Surrogate-model predictions

α-Al2O3, Ti substituting for Al beside Li replacing an Al atom
functional: estimated HSE06
neutral binding energy: 3.75 eV